Surrogate-model predictions for possibly hypothetical materials (not first-principles results):

With an ML model of a dielectric-dependent hybrid + SOC, we obtain for the interface of β-Al₁.₂₅In₀.₂₅Ga₀.₅O₃ with β-AlIn₀.₂₅Ga₀.₇₅O₃ on a (001) β-Ga₂O₃ substrate (remark: this method failed a lab check) a hole barrier from the first layer into the second of -0.08 eV.

With ML-r2SCAN meta-GGA, we obtain for orthorhombic La₂GeZn₂(131) [Cmcm, #63] a work function of 3.20 eV.

Calculations on rhombohedral PbSb₂S₄(213̄1) [R3̄m, #166] with ML-r2SCAN+rVV10 yield an ionization potential of 5.28 eV.

With ML-HSE06 hybrid DFT, we obtain for rhombohedral NaAlF₆ [R3̄, #148] a predicted band gap of 5.64 eV.

With ML-r2SCAN meta-GGA, we obtain for monoclinic Cs₅TiO₃(NLi)(NLi₂) [C2/c, #15] a predicted band gap of 2.09 eV.

With ML-r2SCAN+rVV10, we obtain for the (001) surface of MnCoP4 [P21212] a surface energy of 1.85 J/m².

Calculations on triclinic CsTaH₂Cl₈ [P1̄, #2] with ML-r2SCAN+rVV10 yield a hole mass of 6.1 m_e.

Calculations on monoclinic Ag₂ZnSiTeSe₃ [Cm, #8] (300 K) with ML-r2SCAN meta-GGA yield an isotopically pure lattice thermal conductivity of 0.70 W/(m K).

With ML-r2SCAN meta-GGA, we obtain for PbBIO6 [P-31c] a mean electron mass of 0.70 electron masses.

With ML-r2SCAN, quasi-harmonic to first order, we obtain for tetragonal MgIn₄Sn₅ [P4/mmm, #123] a mean linear thermal expansion at 300 K by r2SCAN of 24.2 10⁻⁶/K.

Calculations on RbBiGeS4 [P21/c] with ML-r2SCAN+rVV10 (remark: without LO-TO splitting) yield a top optical phonon of 412 cm⁻¹.

Calculations on a Mg self-interstitial in tetragonal MgCu₂O₂ [I4₁/amd, #141] with ML-HSE06 hybrid DFT (remark: further charges may be stable) yield a transition level above valence band (+1/0) of 2.24 eV.

Calculations on C6H12N4OS [P-1] with ML-HSE06 hybrid DFT yield a predicted band gap of 4.29 eV.

Calculations on ScCrRh6 [P4/mmm] with ML-r2SCAN meta-GGA yield a resistivity at 300 K of 21.6 μΩ cm.

Calculations on Pd₅B₂(100)/AgCoO₂(0001) with ML-r2SCAN+rVV10 with HSE06 band edges (remark: this method failed a lab check) yield an electron barrier of 1.58 eV.

With ML-r2SCAN meta-GGA, we obtain for amorphous Sb30Al33Se29Bi8 (remark: a learned potential made the glass) a static dielectric constant of 18.9.

Calculations on monoclinic Zr₂Ni₂Cu₅ [C2/m, #12] with ML-DFT (PBEsol) yield a shear modulus of 61 GPa.

Calculations on a neutral Fe-site vacancy in hexagonal Zr₂Fe₃Sn [P6₃/mmc, #194] (Fe-rich) with ML-r2SCAN meta-GGA yield a defect formation energy of 2.00 eV.

With ML-r2SCAN meta-GGA, we obtain for orthorhombic BaO₃ [Aea2, #41] (remark: without LO-TO splitting) a top optical phonon of 926 cm⁻¹.

With ML-r2SCAN meta-GGA, we obtain for orthorhombic Pt₁₁Al₆ [C222, #21] an energy of formation of -0.90 eV per atom.

Calculations on the CaO(100)/AlAs(100) heterointerface with ML-r2SCAN+rVV10 with HSE06 band edges yield a valence offset (film less substrate) of -2.82 eV.

With ML-r2SCAN with HSE06 band edges, we obtain for As on Ge's site in GeO2 [Pbcn] (in the growth that favours it most) (remark: further charges may be stable) a formation energy with Fermi level in mid gap of -0.26 eV.

Calculations on Y4Sn3Te10Ru2Se [P3m1] with ML-r2SCAN meta-GGA yield a bulk modulus of 47.3 GPa.

Calculations on substitutional Li on the Sr site in tetragonal Sr₂GaTaO₆ [I4/m, #87] with ML-r2SCAN with HSE06 band edges (remark: further charges may be stable) yield a transition level above valence band (0/-1) of 0.75 eV.

With an ML model of the study of adsorption in HSE06 (starting from r2SCAN's structures), we obtain for triclinic BiMg₂VO₆(102) [P1̄, #2] an adsorption energy of CO by HSE06 of -0.28 eV.

With ML-r2SCAN meta-GGA, we obtain for tetragonal CaP₂F₈ [I422, #97] (300 K) an isotopically pure lattice thermal conductivity of 1.21 W/(m K).

With ML-r2SCAN with HSE06's shift, we obtain for Zr-Y-O glass (cation ratio Zr:Y = 63:37) (remark: a learned potential made the glass; this method failed a lab check) a predicted Tauc gap of 5.19 eV.

Calculations on La2ScCrS6 [P21/c] with ML-r2SCAN and PBEsol+U yield a static permittivity of 23.1.

Calculations on a Pd contact to Ge(110) with ML-r2SCAN with HSE06 band edges (remark: this method failed a lab check) yield an electron barrier of 0.65 eV.

Calculations on orthorhombic La₄Y₃In₄(100) [Immm, #71] with an ML model of the study of adsorption in HSE06+D4 (starting from r2SCAN+rVV10's structures) yield an adsorption energy of Cl by HSE06+D4 of -3.38 eV.

Calculations on Sr6MgZr(BO3)6 [R-3] with ML-HSE06 hybrid DFT yield a predicted band gap of 6.18 eV.

With ML-r2SCAN+rVV10, we obtain for cubic AgCu₂SbS₄ [Pm3̄m, #221] a plasma frequency of 2.11 eV.